Calculated results with some random noise added

Task: estimate the approximate r²SCAN result for S migration by the interstitial mechanism in Sc2O3 (Ia-3) (bixbyite, charge +2).
Answer: E$_{mig}$ for 3D diffusion 1.3 eV

Task: estimate the approximate r²SCAN result for Fe$_\text{i}$ diffusion in BN (P6$_{3}$/mmc, no. 194) (hexagonal, net charge 0, unpaired electrons: 2).
Answer: ΔE$_{m}$ for migration in the (0 0 1) plane 1.04 eV

Q: What does approximate r²SCAN give for O$_\text{i}$ diffusion in ZnTe (doubly negative)?
A: The E$_{mig}$ for 3D diffusion is 1.59 eV.

Q: What does approximate r²SCAN give for W migration by the interstitial mechanism in ZrSiO4 (I41/amd) (zircon-type, charge +2, unpaired electrons: 2) (remark: If the spin changes on the way, to 0 unpaired electrons, the barrier in r2SCAN could be as low as 0.99 eV; If the spin changes on the way, to 0 unpaired electrons, the barrier in HSE06 could be as low as 1.05 eV)?
A: The migration barrier E$_{m}$ in the [0 0 1] direction is 1.14 eV.

Task: estimate the approximate r²SCAN result for Ru migration by the interstitial mechanism in GaAs (F-43m) (zinc-blende, charge +2) (remark: At the highest saddle the closed shell isn't the lowest electronic state; If the spin changes on the way, to 2 unpaired electrons, the barrier in r2SCAN in the smaller cell could be as low as 1.29 eV; If the spin changes on the way, to 4 unpaired electrons, the barrier in r2SCAN in the smaller cell could be as low as 1.36 eV).
Answer: E$_{mig}$ for 3D diffusion 1.78 eV

Task: estimate the approximate r²SCAN result for Pd$_\text{i}$ diffusion in HfO$_{2}$ (Pca2$_{1}$, no. 29) (polar orthorhombic, net charge 0).
Answer: migration barrier E$_{m}$ in the [0 0 1] direction 0.94 eV

Task: estimate the approximate HSE result for Ru$_\text{i}$ diffusion in WS$_{2}$ (P6$_{3}$/mmc, no. 194) (bulk 2H, net charge 0, unpaired electrons: 2).
Answer: ΔE$_{m}$ for migration in the (0 0 1) plane 0.91 eV

Q: What does approximate HSE give for H$_\text{i}$ diffusion in Cu$_{2}$O (Pn$\bar{3}$m, no. 224) (cuprite, singly negative) (remark: The lowest form's or the saddle's largest moves, in the smaller cell and then in HSE06, add up to over 0.8 Å, so HSE06's value is less sure)?
A: The E$_{mig}$ for 3D diffusion is 0.43 eV.

Task: estimate the approximate r²SCAN result for O$_\text{i}$ diffusion in SiC (P6$_{3}$mc, no. 186) (4H, net charge 0).
Answer: ΔE$_{m}$ for migration in the (0 0 1) plane 2.83 eV

Task: estimate the approximate r²SCAN result for B migration by the interstitial mechanism in SiO2 (P3221) (α-quartz, charge +3).
Answer: migration barrier E$_{m}$ in the [0 0 1] direction 0.77 eV

Q: What does approximate HSE give for diffusion of the Sn$_\text{La}$-V$_\text{La}$ complex in La$_{2}$O$_{3}$ (P$\bar{3}$m1, no. 164) (hexagonal, doubly negative)?
A: The ΔE$_{m}$ for migration in the (0 0 1) plane is 1.48 eV.

Q: What does approximate r²SCAN give for Ru$_\text{i}$ diffusion in YOF (R$\bar{3}$m, no. 166) (rhombohedral, doubly positive) (remark: r2SCAN's barrier changed by +0.42 eV from the smaller supercell to the larger, so it may not be converged in the cell's size; In r2SCAN the search met a form with two or more host atoms on other elements' sites, 3.0 eV under the path's top; If the spin changes on the way, to 2 unpaired electrons, the barrier in r2SCAN could be as low as 4.18 eV; If the spin changes on the way, to 2 unpaired electrons, the barrier in HSE06 could be as low as 4.18 eV)?
A: The ΔE$_{m}$ for migration in the (0 0 1) plane is 4.89 eV.

Task: estimate the approximate r²SCAN result for Ga$_\text{i}$ diffusion in AlN (triply positive).
Answer: ΔE$_{m}$ for migration in the (0 0 1) plane 1.93 eV

Q: What does approximate r²SCAN give for diffusion of the Ga$_\text{Ti}$-V$_\text{Ti}$ complex in TiC (Fm$\bar{3}$m, no. 225) (rock-salt) (remark: The search reached its limit of time before it had tried every likely hop, so a lower path is likelier than usual; In r2SCAN the search met a form with two or more host atoms on other elements' sites, 3.9 eV under the path's top; The C atoms round a vacancy of Ti can bond to each other in many ways, of which a search meets only some)?
A: The E$_{mig}$ for 3D diffusion is 7.11 eV.

Task: estimate the approximate r²SCAN result for Ru$_\text{i}$ diffusion in Ge (net charge 0, unpaired electrons: 2).
Answer: E$_{mig}$ for 3D diffusion 0.39 eV

Task: estimate the approximate r²SCAN result for Ti$_\text{i}$ diffusion in HfSiO$_{4}$ (I4$_{1}$/amd, no. 141) (zircon-type, net charge +4) (remark: r2SCAN's barrier changed by +0.55 eV from the smaller supercell to the larger, so it may not be converged in the cell's size).
Answer: migration barrier E$_{m}$ in the [0 0 1] direction 0.51 eV